A machine-learned model estimated all of the following values to approximate the stated functional; they are not calculations or measurements. Some random noise has been added.

Applied to Cd substituting for Y next to Mn at a site normally held by Y in bixbyite Y2O3, ML-predicted HSE06 gives the binding energy (neutral pair relative to its separate neutral parts, positive if bound) as 0.62 eV.
The ML-predicted HSE06 value of the neutral-state binding energy for the Se vacancy in WSe2 (P63/mmc) after capturing the F_i defect is 3.7 eV.
This section concerns the 1NN complex of the Na interstitial with an extra Zn atom between lattice sites in rhombohedral LaAlO3, whose pairing energy (isolated neutral defects minus neutral pair, positive if bound) in ML-predicted HSE06 is about 0.47 eV.
Applied to the S_Te substitutional defect as a nearest neighbour of the Ag_i defect in ZnTe (F-43m), ML-predicted HSE06 gives the pair stabilization energy (energy saved by combining two neutral defects into a neutral complex) as 0.3 eV.
The entry for the first-neighbour pair formed by the Mo interstitial and F at a site normally held by As in zinc-blende BAs (remark: all defects neutral) records the ML-predicted HSE06 defect-defect binding energy as 2.8 eV.
For a system consisting of InGaAs2 with substitutional P on the Ga site sitting right next to a single Ta atom replacing Ga, the ML-predicted HSE06 defect binding energy (pair and separate parts all uncharged, positive means bound) is 0.9 eV.
In the ML-predicted HSE06 description of a single Cl atom replacing O immediately neighbouring one Al atom in place of a host Ti atom in anatase TiO2, the pairing energy (isolated neutral defects minus neutral pair, positive if bound) is about 3.38 eV.
At the ML-predicted HSE06 level, the binding energy (neutral pair relative to its separate neutral parts, positive if bound) for F occupying one O site in the first coordination shell of an interstitial Ru atom in monoclinic ZrO2 is 0.0 eV.
According to ML-predicted HSE06, the pair binding energy for the vanadium interstitial and one F atom in place of a host O atom in adjacent positions in the LaAlO3 lattice (remark: all defects neutral) equals about -0.2 eV.
With exchange and correlation described by ML-predicted HSE06, the defect-pair binding energy (all species neutral, positive for attraction) for Fe at an interstitial site as a nearest neighbour of Cl on the O sublattice in rhombohedral LaAlO3 is 0.4 eV.
For a complex of a single B atom replacing W and an extra Ag atom on the monolayer at nearest-neighbour separation in monolayer WSe2, the ML-predicted HSE06 binding energy (energy released when two neutral defects form a neutral pair) is 1.8 eV.
The ML-predicted HSE06 prediction for the defect-pair binding energy (all species neutral, positive for attraction) of the B interstitial and the W_i defect in adjacent positions in the HfZrO4 lattice is 0.36 eV.
The entry for interstitial Mo and Ta occupying one B site on neighbouring sites in cubic BN records the ML-predicted HSE06 defect binding energy (pair and separate parts all uncharged, positive means bound) as 0.97 eV.
Within the ML-predicted HSE06 approximation, the pair stabilization energy (energy saved by combining two neutral defects into a neutral complex) for fluorite CeO2 with one W atom in an interstitial position sitting right next to a single Li atom replacing Ce takes the value 6.0 eV.
